Machine-learning estimates, not calculations

According to ML-estimated HSE06, the Fe-Sn pair (Fe_Si–Sn_Si) in quartz (SiO₂) (#154) (remark: shallow levels aren't counted) has a trap level E_t − E_v (0/+) of 0.92 eV.
According to ML-predicted HSE06, the Cu-Nb pair (Cu_Zn–Nb_Zn) in B4 ZnO (remark: shallow levels aren't counted) has a trap level E_t − E_v (0/+) of 2.44 eV.
According to surrogate HSE06, the Sr-W pair (Sr_Hf–W_Hf) in o-HfO₂ (#29) (remark: shallow levels aren't counted) has a trap level E_t − E_v (3-/2-) of 5.12 eV.
At the estimated HSE06 level, Zr on In's site next to interstitial Mn in bixbyite In2O3 (Ia-3) (remark: shallow levels aren't counted) shows a trap level E_t − E_v (2+/3+) of 1.55 eV.